Machine-learning estimates, not calculations

estimated r2SCAN+rVV10 predicts that tetragonal ZrH2(101) deposited on rhombohedral LaCuO3(01-12) has a work of separation of 6.4 J/m². estimated r2SCAN+rVV10 gives Fm-3m Ag(111) on Pmmn Ag3Sn(100) a work of separation of 2.1 J/m². estimated r2SCAN+rVV10 predicts that orthorhombic Zr3AlN(010) deposited on orthorhombic TaB(001) has a work of separation of 5.3 J/m². estimated r2SCAN+rVV10 predicts that orthorhombic Ag2GeS3(100) deposited on monoclinic HfO2(11-1) has a work of separation of 0.4 J/m². estimated r2SCAN+rVV10 predicts that I4/mcm BaTe2(101) on Pnma GeS(100) has a work of separation of 0.4 J/m². estimated r2SCAN+rVV10 predicts that cubic TbTe(100) deposited on tetragonal BaS3(001) (remark: this method failed a lab check: work of separation) has a work of separation of 1 J/m². estimated r2SCAN+rVV10 predicts that P63/mmc Pm(0001) on P63/m Si3N4(0001) (remark: this method failed a lab check: work of separation) has a work of separation of 3.2 J/m². estimated r2SCAN+rVV10 gives orthorhombic HfSi2(001) deposited on rhombohedral SrSn2As2(0001) a work of separation of 0.9 J/m². estimated r2SCAN+rVV10 gives hexagonal Zr5Ge3(10-10) deposited on rhombohedral NaLuS2(10-14) (remark: this method failed a lab check: work of separation) a work of separation of 1.6 J/m². estimated r2SCAN+rVV10 gives hexagonal YGa2(10-11) deposited on hexagonal MoS2(0001) (remark: this method failed a lab check: work of separation) a work of separation of 0.6 J/m². estimated r2SCAN+rVV10 predicts that cubic Co2FeAl(111) deposited on hexagonal YSF(0001) (remark: this method failed a lab check: work of separation) has a work of separation of 1.1 J/m². estimated r2SCAN+rVV10 gives I4mm BaSrTi2O6(100) [perovskite (110)] on Fm-3m Mg2Ge(110) a work of separation of 1.7 J/m². estimated r2SCAN+rVV10 predicts that cubic HfRu(110) deposited on tetragonal Sr3Ti2O7(001) (remark: this method failed a lab check: work of separation) has a work of separation of 1.3 J/m². estimated r2SCAN+rVV10 gives cubic ZrN(100) deposited on cubic CaS(100) (remark: this method failed a lab check: work of separation) a work of separation of 0.7 J/m². estimated r2SCAN+rVV10 gives cubic MgSc2S4(110) deposited on cubic LiCl(100) a work of separation of 0.3 J/m². estimated r2SCAN+rVV10 gives cubic Cu3TaSe4(100) deposited on tetragonal Ba2ZrS4(001) a work of separation of 0.7 J/m². estimated r2SCAN+rVV10 gives orthorhombic Pt2Ge3(201) deposited on orthorhombic AgCd2GaS4(100) (remark: this method failed a lab check: work of separation) a work of separation of 1 J/m². estimated r2SCAN+rVV10 predicts that hexagonal La(0001) deposited on hexagonal LiO(0001) (remark: this method failed a lab check: work of separation) has a work of separation of 9.1 J/m². estimated r2SCAN+rVV10 gives cubic Pd(111) deposited on hexagonal CuAlO2(11-20) (remark: this method failed a lab check: work of separation) a work of separation of 1.7 J/m². estimated r2SCAN+rVV10 gives Mo(110) on Li-ended LiAlO2(101) (γ-LiAlO2 structure) (remark: this method failed a lab check: a work of adhesion's change between two substrates) a work of separation of 0.9 J/m². estimated r2SCAN+rVV10 gives orthorhombic BaPd(010) deposited on cubic Rb2SnCl6(100) (remark: this method failed a lab check: work of separation) a work of separation of 1 J/m². estimated r2SCAN+rVV10 predicts that I4/mmm TaNi2(001) on Pm-3m HfRu(110) has a work of separation of 4.6 J/m². estimated r2SCAN+rVV10 gives SiC(110) [F-43m] deposited on trigonal MgI2(0001) a work of separation of 0.3 J/m². estimated r2SCAN+rVV10 predicts that tetragonal CoPt(101) deposited on orthorhombic CaSO4(100) (remark: this method failed a lab check: work of separation) has a work of separation of 0.4 J/m².